Surrogate-model predictions

| compound | method | remark | work of separation [J/m²] |
|---|---|---|---|
| Fm-3m BaO(100) on Fm-3m Li2Te(110) | ML-estimated r2SCAN+rVV10 | - | 0.49 |
| MoSi₂ (001)/SrSe (100) interface | ML-estimated r2SCAN+rVV10 | this method failed a lab check: work of separation | 0.77 |
| monoclinic MoO₂ (101̄)/NbAu₂ (101̄0) interface | ML-estimated r2SCAN+rVV10 | - | 3.83 |
| Sr₂ZnN₂ (001)/CuAlSe₂ (110) interface | ML-estimated r2SCAN+rVV10 | - | 0.93 |
| YIr₂ (111)/Cu (100) interface | ML-estimated r2SCAN+rVV10 | - | 3.11 |
| P42/mnm MoO2(100) on Pnma IrGe(001) | ML-estimated r2SCAN+rVV10 | - | 1.14 |
| R-3m HgIn(10-14) on Cmcm SnSe(010) | ML-estimated r2SCAN+rVV10 | this method failed a lab check: work of separation | 0.6 |
| NbSi₂ (101̄0)/Sn (100) interface | ML-estimated r2SCAN+rVV10 | - | 2.06 |
| Fm-3m NdTe(100) on P42/nmc ZrO2(001) | ML-estimated r2SCAN+rVV10 | this method failed a lab check: work of separation | 0.95 |
| WC (112̄0)/LuS (100) interface | ML-estimated r2SCAN+rVV10 | - | 2.44 |
| film of Nb (110) on Al-terminated Ti₃AlC₂ (0001) | ML-estimated r2SCAN+rVV10 | this method has passed no lab check, and failed one on pairs that react | 3.93 |
| AlP (111)B/Sr₃GaN₃ (0001) interface | ML-estimated r2SCAN+rVV10 | - | 1.41 |
| Ta₂N (0001)/CoSn₂ (110) interface | ML-estimated r2SCAN+rVV10 | - | 3.9 |
| Mo (111)/Sc₅Si₃ (0001) interface | ML-estimated r2SCAN+rVV10 | - | 4.24 |
| Mo₃Si (100)/Zr₃Si (100) interface | ML-estimated r2SCAN+rVV10 | - | 4.13 |
| C2/c Nb2O5(100) on Cmc21 Zn2PN3(100) | ML-estimated r2SCAN+rVV10 | - | 1.75 |
| CaMg₂Bi₂ (101̄1)/RbAgO (110) interface | ML-estimated r2SCAN+rVV10 | - | 0.61 |
| V₆Si₅ (010)/FePt (101) interface | ML-estimated r2SCAN+rVV10 | - | 4.17 |
| Ta₂B (001)/LaTaO₄ (100) interface | ML-estimated r2SCAN+rVV10 | this method failed a lab check: work of separation | 1.26 |
| SrSnO₃ (001)/Sb₂Se₃ (100) interface | ML-estimated r2SCAN+rVV10 | - | 0.62 |
| Im-3m Na(110) on Pm-3m KMnF3(111) | ML-estimated r2SCAN+rVV10 | this method failed a lab check: work of separation | 1.17 |
| P6/mmm HfB2(11-20) on R-3m Bi4Se3(0001) | ML-estimated r2SCAN+rVV10 | - | 1.38 |
| film of Rh (001) on Al₂SiO₅ (001) | ML-estimated r2SCAN+rVV10 | this method failed a lab check: a work of adhesion's change between two substrates | 1.21 |
| Si (100)/CuScO₂ (112̄0) interface | ML-estimated r2SCAN+rVV10 | - | 1.52 |